At the ML-r2SCAN+U level, SrCu(AsO4)2 in No. 12 shows an estimated gap slope with log volume of 0.24 eV.

At the ML-r2SCAN+rVV10 level, CsI4 in No. 14 shows an estimated gap slope with log volume of 1.15 eV.

According to ML-r2SCAN+U, K2Mg7Fe2Bi2O14 in No. 141 has an estimated gap slope with log volume of 1.27 eV.

At the ML-r2SCAN+U level, Mo2SiO6 in No. 12 shows an estimated gap slope with log volume of 0.97 eV.

At the ML-r2SCAN level, Sm2Mn2O7 in No. 227 (remark: 4f levels left out) shows an estimated gap slope with log volume of -5.49 eV.

At the ML-r2SCAN+rVV10 level, Ag3SbTe2S2 in No. 5 shows an estimated gap slope with log volume of -1.06 eV.

At the ML-r2SCAN+rVV10 level, SnPdAu3F13 in No. 146 shows an estimated gap slope with log volume of 0.06 eV.

According to ML-r2SCAN+rVV10, CaBi2Se4 in R-3m has an estimated gap slope with log volume of 4.00 eV.

According to ML-r2SCAN, BaZnSi2N4 in No. 63 has an estimated gap slope with log volume of -1.19 eV.

At the ML-r2SCAN level, BaLi2Tm4GeS10 in No. 20 (remark: 4f levels left out) shows an estimated gap slope with log volume of 2.06 eV.

According to ML-r2SCAN, SrCa2ZnF8 in P2/m has an estimated gap slope with log volume of -3.90 eV.

According to ML-r2SCAN+rVV10, K2NbBr6 in P4/mnc has an estimated gap slope with log volume of 0.79 eV.

According to ML-r2SCAN+rVV10, KErS2 in No. 166 (remark: 4f levels left out) has an estimated gap slope with log volume of 2.48 eV.

According to ML-r2SCAN, KCa3Al2CN5 in No. 4 has an estimated gap slope with log volume of -3.16 eV.

According to ML-r2SCAN, BaBi6O4(PO4)4 in No. 9 has an estimated gap slope with log volume of -2.54 eV.

According to ML-r2SCAN+U, In2Ni4Sb2S9O3 in P63 has an estimated gap slope with log volume of 1.23 eV.

According to ML-r2SCAN, NH4LiBaF4 in No. 20 has an estimated gap slope with log volume of -4.79 eV.

At the ML-r2SCAN level, ordered Ba0.5Ca0.5YF5 in No. 139 shows an estimated gap slope with log volume of -3.14 eV.

At the ML-r2SCAN+rVV10 level, CsBi2Br7 in P-1 shows an estimated gap slope with log volume of 0.96 eV.

According to ML-r2SCAN+rVV10, Sc2SiSe5 in No. 194 has an estimated gap slope with log volume of 1.62 eV.

According to ML-r2SCAN+U, Ti2Ge2MoF16 in No. 81 has an estimated gap slope with log volume of 0.21 eV.

At the ML-r2SCAN level, K2C3O3N3Cs in No. 63 shows an estimated gap slope with log volume of -1.56 eV.

At the ML-r2SCAN+rVV10 level, Bi3AsSe3 in No. 11 shows an estimated gap slope with log volume of 3.48 eV.